Surrogate-model predictions for possibly hypothetical materials (not first-principles results).

a-Ti24Nb8O68; ML-DFT (r2SCAN) (remark: a learned potential made the glass); static relative permittivity 30.6
a-Si–Zr–O–N (26.8 at.% Si, 7.6 at.% Zr, 59.8 at.% O and 5.9 at.% N); ML-DFT (r2SCAN) (remark: a learned potential made the glass); static relative permittivity 6.35
a-Si–B–O–N (30.5 at.% Si, 6.2 at.% B, 49.4 at.% O and 13.9 at.% N); ML-DFT (r2SCAN) (remark: a learned potential made the glass); static relative permittivity 4.45
a-Si19.6Al10.2Ca7.9O62.3; ML-DFT (r2SCAN) (remark: a learned potential made the glass); static relative permittivity 6.65
a-GeTeS (atomic ratio Ge:Te:S = 34:24:42); ML-DFT (r2SCAN) (remark: a learned potential made the glass); static relative permittivity 11.6
amorphous Ge9Se40As51; ML-DFT (r2SCAN) (remark: a learned potential made the glass); static relative permittivity 11.4
a-SiAsTeSe (atomic ratio Si:As:Te:Se = 13:21:40:26); ML-DFT (r2SCAN) (remark: a learned potential made the glass); static relative permittivity 14.0
a-InAsSe (atomic ratio In:As:Se = 20:24:56); ML-DFT (r2SCAN) (remark: a learned potential made the glass); static relative permittivity 16.4
a-Al13.1Ta9.9Hf7.5Sr5O64.5; ML-DFT (r2SCAN) (remark: a learned potential made the glass); static relative permittivity 13.8
a-LaGeSe (atomic ratio La:Ge:Se = 55:15:30); ML-DFT (r2SCAN) (remark: a learned potential made the glass); static relative permittivity 23.6
amorphous Si61Ni39 oxynitride with 85% N; ML-DFT (r2SCAN) (remark: a learned potential made the glass); static relative permittivity 10.4
amorphous Al43Si38Ca19 oxynitride with 50% N; ML-DFT (r2SCAN) (remark: a learned potential made the glass); static relative permittivity 9.7
amorphous Sb55Se45; ML-DFT (r2SCAN) (remark: a learned potential made the glass); static relative permittivity 34.4
a-Hf–Al–O–N (35.4 at.% Hf, 1.9 at.% Al, 40.8 at.% O and 21.9 at.% N); ML-DFT (r2SCAN) (remark: a learned potential made the glass); static relative permittivity 22.9
a-Si–B–Sn–O–N (22.2 at.% Si, 10.5 at.% B, 3.6 at.% Sn, 56 at.% O and 7.6 at.% N); ML-DFT (r2SCAN) (remark: a learned potential made the glass); static relative permittivity 4.91
a-Ti21.4Hf7.5Sr6.8O64.4; ML-DFT (r2SCAN) (remark: a learned potential made the glass); static relative permittivity 22.2
amorphous Te66In18Sn16 oxide; ML-DFT (r2SCAN) (remark: a learned potential made the glass); static relative permittivity 17.8
a-SnCOH (atomic ratio Sn:C:O:H = 31:53:7:9, ρ = 2.064 g/cm³); ML-DFT (r2SCAN) (remark: a learned potential made the glass); static relative permittivity 15.1
a-Al17.4Ta14.7La2O65.9; ML-DFT (r2SCAN) (remark: a learned potential made the glass); static relative permittivity 13.2
amorphous Ge40S41Te19; ML-DFT (r2SCAN) (remark: a learned potential made the glass); static relative permittivity 13.6
a-Si–Y–Hf–O–N (15.1 at.% Si, 13.2 at.% Y, 10.5 at.% Hf, 41.6 at.% O and 19.6 at.% N); ML-DFT (r2SCAN) (remark: a learned potential made the glass); static relative permittivity 14.9
a-InTeSe (atomic ratio In:Te:Se = 36:28:36); ML-DFT (r2SCAN) (remark: a learned potential made the glass); static relative permittivity 20.1
a-Ta18.4B9P3.7O68.8; ML-DFT (r2SCAN) (remark: a learned potential made the glass); static relative permittivity 11.9
a-SiCN:H (70 at.% Si, 18 at.% C, 5 at.% N and 7 at.% H, ρ = 2.580 g/cm³); ML-DFT (r2SCAN) (remark: a learned potential made the glass); static relative permittivity 16.8